Estimates from a network trained on simulations (not simulated directly)

With ML-r²SCAN, we obtain for Ga₃Pd₂Rh₃SbSrTi (space group P3, no. 143) a lowest free-carrier plasma energy of 1.6 eV.
Calculations on C₂CoO₅ (space group P2₁/c, no. 14) with ML-r²SCAN+U shifted to the HSE06 gap yield a refractive index at 589 nm for light polarized along c of 1.7.